Approximate values from a learned model for possibly hypothetical materials (not simulated directly):

[ML-r2SCAN+rVV10] Si₀.₅₂Mg₀.₄₃Zr₀.₀₅Ox glass (remark: a learned potential made the glass): density = 2.86 g/cm³